formula  space group  case  method  κph with boundary scattering for 100 nm grains [W m⁻¹ K⁻¹]
CaMnP2O7  P-1  at 300 K  ML-r2SCAN+U  1.9